* Gd(SO₄)(OH) (#14): ML-r²SCAN and HSE06 static dielectric constant 9.5